Calculated results with some random noise added

Formula & Space group & System & Method & Remark & Result \\
\hline
tungstenite (WS$_{2}$) & P6$_{3}$/mmc & tungsten divacancy & approximate HSE06 & the host may rearrange around v_W–v_W(-1) & binding energy (v$_{\mathrm{W}}^{1-}$ + v$_{\mathrm{W}}^{0}$ ⇌ (v$_{\mathrm{W}}$–v$_{\mathrm{W}}$)$^{1-}$, positive if bound) 2.18 eV \\
rutile GeO$_{2}$ & - & Cu$_{\mathrm{i}}$ diffusion, charge state +2, unpaired electrons: 1 & approximate HSE06 & - & migration barrier E$_{m}$ in the [0 0 1] direction 0.31 eV \\
HfO$_{2}$ & Pca2$_{1}$ & complex of Si substituting for Hf and Ti substituting for Hf & approximate HSE06 & - & transition level ε(2-/3-) measured from the VBM 5.08 eV \\
wurtzite AlN & P63mc & Li on Al's site next to O on N's site & approximate HSE06 & - & transition level ε(0/1-) measured from the VBM 1.69 eV \\
hexagonal BN & - & Ni$_{\mathrm{i}}$ diffusion, charge state 0 & approximate r²SCAN & - & ΔE$_{m}$ for migration in the (0 0 1) plane 0.02 eV \\
monoclinic ZrO2 & P21/c & Ge on Zr's site next to Ge on Zr's site & approximate HSE06 & - & transition level ε(1+/0) measured from the VBM 0.84 eV \\
4H-SiC & P63mc & N on C's site next to N on C's site & approximate HSE06 & - & binding energy (N$_{\mathrm{C}}^{1+}$ + N$_{\mathrm{C}}^{1+}$ + 2 e⁻ ⇌ (N$_{\mathrm{C}}$–N$_{\mathrm{C}}$)$^{0}$, positive if bound) 0.18 eV \\